Estimates, from a fitted model

compound | ML-estimated bandgap [electronvolts]
LiY0.95Bi0.05Mo2O8 is 3.62
Rb3Hg4P2 [Pa-3] is 0.82
PbPS2.85Te0.15 is 2.31
NaFe4Te12In5 is 0.67
monoclinic K6Ho21Se34Cl [C2/m] is 2.01
BiCrOP0.31Se0.69 is 0.33
Y2ZnS4 is 2.78
Rb2ZnC4N4 is 7.05
Li12.61K0.39P4Br3N10 is 4.93
SrFe2B2O7 is 2.25
Fe2Te5 is 0.33
RuSi0.44Ge0.56 is 0.19
Y2Sc2Fe3S9 is 1.08
Cd2FeBiS5 is 1.10
BaSr2CrO6 is 1.76
Ba2BBrN2 is 3.33
HfS1.75O0.25 is 2.05
CsNb3(TeS6)2 is 1.58
CsTaS2O7 is 4.42
Li2Eu1.6K0.4Ta3O10 is 2.30
Ni0.94Nb0.06O is 3.61
Al0.99Cd0.02Sb0.98Te0.01 is 1.68
Pd3PbIn2O8 is 1.30
Ti4Bi5AsO18 is 3.38